Machine-learning estimates, not calculations

* wurtzite ZnO (P63mc), Se on O's site next to a vacancy of Zn: estimated HSE06 (remark: shallow levels aren't counted) transition level above valence band (0/-1) 1.79 eV
* InGaZnO4 (P2/m, No. 10), O-site As paired with Zn-site Zr (As_O–Zr_Zn), ordered alloy structure: ML-estimated HSE06 (remark: shallow levels aren't counted) transition level above valence band (+7/+5) 0.41 eV
* beta-Ga2O3, O-site As paired with a Ga vacancy (As_O–V_Ga): estimated HSE06 (remark: shallow levels aren't counted) transition level above valence band (0/-2) 3.16 eV
* α-quartz GeO2, Ge-site Si paired with Cr at an interstitial site (Si_Ge–Cr_i): estimated HSE06 (remark: shallow levels aren't counted) transition level above valence band (+1/0) 4.06 eV
* monoclinic ZrO2 (P21/c), Nb on Zr's site next to interstitial N: ML-HSE06 (remark: shallow levels aren't counted) transition level above valence band (-2/-3) 4.93 eV
* 2H-MoS2, S-site N paired with vanadium at an interstitial site: ML-HSE06 (remark: shallow levels aren't counted) transition level above valence band (+1/0) 1.28 eV
* rutile TiO2 (P42/mnm), N on O's site next to Sn on Ti's site: ML-HSE06 (remark: shallow levels aren't counted) transition level above valence band (+7/+5) 0.59 eV
* Si, Cu at an interstitial site paired with Fe at an interstitial site (Cu_i–Fe_i): ML-estimated HSE06 (remark: shallow levels aren't counted) transition level above valence band (+2/+1) 0.29 eV
* Ge, substitutional Ti impurity paired with a substitutional Zn impurity (Ti_Ge–Zn_Ge): ML-estimated HSE06 (remark: shallow levels aren't counted) transition level above valence band (-1/-2) 0.21 eV
* 3C-SiC (F-43m), Ge on Si's site next to a vacancy of C: surrogate HSE06 (remark: shallow levels aren't counted) transition level above valence band (+1/0) 1.85 eV
* α-Al2O3 (R-3c, No. 167), Al-site C paired with Al-site Na (C_Al–Na_Al): surrogate HSE06 (remark: shallow levels aren't counted) transition level above valence band (-5/-7) 7.77 eV
* GaN, N-site Cl paired with Ga-site Zr (Cl_N–Zr_Ga): ML-estimated HSE06 (remark: shallow levels aren't counted) transition level above valence band (+3/+1) 2.4 eV
* cubic BAs (F-43m, No. 216), B-site Be paired with As-site F (Be_B–F_As): ML-estimated HSE06 (remark: shallow levels aren't counted) transition level above valence band (+1/0) 0.83 eV
* polar orthorhombic HfO2 (Pca2_1, No. 29), Hf-site Re paired with Hf-site Sr (Re_Hf–Sr_Hf): ML-predicted HSE06 (remark: shallow levels aren't counted) transition level above valence band (-1/-2) 4.23 eV
* Si2N2O (Cmc2_1, No. 36), Si-site Re paired with Si-site W (Re_Si–W_Si): estimated HSE06 (remark: shallow levels aren't counted) transition level above valence band (-1/-2) 5.77 eV
* zircon (ZrSiO4), Si-site Sr paired with a Zr vacancy (Sr_Si–V_Zr): surrogate HSE06 (remark: shallow levels aren't counted) transition level above valence band (-2/-4) 2.77 eV
* c-BN, N-site C paired with Cl at an interstitial site (C_N–Cl_i): ML-estimated HSE06 (remark: shallow levels aren't counted) transition level above valence band (+1/0) 0.47 eV
* HfZrO4 (Pc, No. 7), Hf-site Mg paired with Cr at an interstitial site (Mg_Hf–Cr_i), ordered alloy structure: estimated HSE06 (remark: shallow levels aren't counted) transition level above valence band (0/-1) 3.42 eV
* AlAs, Al-site Ga paired with H at an interstitial site (Ga_Al–H_i): ML-estimated HSE06 (remark: shallow levels aren't counted) transition level above valence band (+1/-1) 1.06 eV
* diamond (C), substitutional B impurity paired with Be at an interstitial site (B_C–Be_i): ML-predicted HSE06 (remark: shallow levels aren't counted) transition level above valence band (0/-1) 4.83 eV
* beta-Si3N4 (P6_3/m, No. 176), N-site C paired with N-site C (C_N–C_N): ML-estimated HSE06 (remark: shallow levels aren't counted) transition level above valence band (0/-1) 2.59 eV
* zinc-blende SiGe (F-43m, No. 216), Si-site P paired with vanadium at an interstitial site, ordered alloy structure: surrogate HSE06 (remark: shallow levels aren't counted) transition level above valence band (+1/0) 0.82 eV
* α-quartz SiO2, Si-site As paired with Li at an interstitial site (As_Si–Li_i): ML-HSE06 (remark: shallow levels aren't counted) transition level above valence band (+2/+1) 2.83 eV
* wurtzite AlN (P63mc), Zr on Al's site next to interstitial Cl: estimated HSE06 (remark: shallow levels aren't counted) transition level above valence band (0/-1) 4.92 eV